Surrogate-model predictions for real and hypothetical materials:

We ran ML-r2SCAN+rVV10 on the (100) surface of Nb3Sn2Se5 (I-43m) and found that its surface energy per unit area is 0.83 J m-2.